Estimated by a model fitted to DFT

Task: estimate the ML-estimated HSE06 result for Re on Si's site next to interstitial Mn in beta-Si3N4 [P63/m] (remark: shallow levels aren't counted).
Answer: -2/-3 transition level relative to the CBM (downward) 0.08 eV

Q: What does ML-estimated HSE06 give for Fe in place of one Zr atom paired with Y at a Zr site in HfZrO4 [Pc] (an ordered alloy) (remark: shallow levels aren't counted)?
A: The transition level below conduction band (-1/-2) is 4.2 eV.

Q: What does ML-predicted HSE06 give for the Se_S-N_i complex in zinc-blende ZnS (remark: shallow levels aren't counted)?
A: The E_C − ε(0/-1) is 1.98 eV.

Task: estimate the ML-estimated HSE06 result for the first-neighbour pair formed by one Ga atom in place of a host O atom and a single Ca atom replacing Zn in InGaZnO4 [P2/m] (an ordered alloy) (remark: shallow levels aren't counted).
Answer: transition level below conduction band (0/-1) 0.29 eV

Q: What does ML-estimated HSE06 give for the Na_In-Cu_i complex in bixbyite In2O3 (remark: shallow levels aren't counted)?
A: The charge transition level (+1/0) below the conduction band minimum is 1.39 eV.

Task: estimate the ML-HSE06 result for a complex of C at an interstitial site and the Ga-on-As substitution at nearest-neighbour separation in zinc-blende GaAs (remark: shallow levels aren't counted).
Answer: E_C − ε(+1/0) 1.22 eV

Task: estimate the ML-estimated HSE06 result for N replacing an O atom paired with a Na atom at an interstitial site in hexagonal La2O3 (remark: shallow levels aren't counted).
Answer: +3/+1 thermodynamic level below the CBM 3.5 eV

Task: estimate the surrogate HSE06 result for a nearest-neighbor pair of Si on the Zn site and Ge on the Zn site in zinc-blende ZnTe (remark: shallow levels aren't counted).
Answer: depth of the 0/-2 level below the CBM 0.06 eV

Task: estimate the ML-predicted HSE06 result for S at a N site paired with interstitial Ni in 2H-AlN (remark: shallow levels aren't counted).
Answer: CBM-referenced depth of ε(+1/0) 0.74 eV

Task: estimate the ML-predicted HSE06 result for the Ga_Si-Sc_Ge pair in zinc-blende SiGe [F-43m] (an ordered alloy) (remark: shallow levels aren't counted).
Answer: transition level below conduction band (-1/-2) 0.64 eV

Q: What does ML-predicted HSE06 give for Sn on the Mo site beside Ge at a Mo site in molybdenite (MoS2) [P63/mmc] (remark: shallow levels aren't counted)?
A: The energy of the -1/-2 transition below the conduction band bottom is 0.92 eV.

Q: What does ML-estimated HSE06 give for the nearest-neighbour pair of interstitial O and a single Nb atom replacing Al in α-Al2O3 (remark: shallow levels aren't counted)?
A: The charge transition level (+3/+2) below the conduction band minimum is 7.91 eV.

Q: What does ML-estimated HSE06 give for a complex of N replacing a S atom and P replacing a S atom in 2H-WS2 [P63/mmc] (remark: shallow levels aren't counted)?
A: The energy of the 0/-1 transition below the conduction band bottom is 1.05 eV.

Q: What does estimated HSE06 give for Ge on La's site next to Li on La's site in rhombohedral perovskite LaAlO3 (remark: shallow levels aren't counted)?
A: The transition level below conduction band (-1/-3) is 1.58 eV.

Task: estimate the ML-HSE06 result for a nearest-neighbor pair of a Cr interstitial and substitutional Zn on the Ge sublattice in quartz-type GeO2 (remark: shallow levels aren't counted).
Answer: E_C − ε(+1/0) 3.8 eV

Task: estimate the ML-estimated HSE06 result for a vacancy of Hf next to interstitial O in baddeleyite-type HfO2 (remark: shallow levels aren't counted).
Answer: ε(0/-2) measured down from the conduction band edge 3.71 eV

Task: estimate the ML-estimated HSE06 result for the nearest-neighbour configuration of the Cl-on-P substitution and substitutional Sn on the Ga site in cubic GaP (remark: shallow levels aren't counted).
Answer: ε(+1/0) measured down from the conduction band edge 0.12 eV

Task: estimate the ML-estimated HSE06 result for a C_i interstitial beside I on the N site in wurtzite GaN (remark: shallow levels aren't counted).
Answer: distance of the +3/+2 level below the conduction band 2.53 eV

Q: What does estimated HSE06 give for C occupying one Ca site with an empty F lattice site as its nearest neighbour in fluorite CaF2 (remark: shallow levels aren't counted)?
A: The energy of the -1/-2 transition below the conduction band bottom is 2.13 eV.

Q: What does estimated HSE06 give for Nb on Ga's site next to Ti on Ga's site in β-Ga2O3 (remark: shallow levels aren't counted)?
A: The +1/0 thermodynamic level below the CBM is 0.47 eV.

Q: What does ML-HSE06 give for In on Sn's site next to interstitial Li in rutile SnO2 [P42/mnm] (remark: shallow levels aren't counted)?
A: The transition level below conduction band (+1/0) is 2.65 eV.

Q: What does ML-predicted HSE06 give for Ga on Cu's site next to Zn on Cu's site in cuprite Cu2O (remark: shallow levels aren't counted)?
A: The +1/0 level below the conduction band minimum is 0.42 eV.

Task: estimate the estimated HSE06 result for Si on O's site next to Ta on Ti's site in rutile TiO2 [P42/mnm] (remark: shallow levels aren't counted).
Answer: +1/0 thermodynamic level below the CBM 0.68 eV

Task: estimate the ML-estimated HSE06 result for Mg occupying one Hf site in the first coordination shell of substitutional Sn on the Hf site in hafnon (HfSiO4) (remark: shallow levels aren't counted).
Answer: energy of the -2/-4 transition below the conduction band bottom 1.44 eV